Rough figures, taken from calculations and perturbed at random

m-HfO2, Sc_Hf substitution paired with an extra, interstitial H atom / approximate HSE06 / 0/-2 level relative to the VBM: 4.36 eV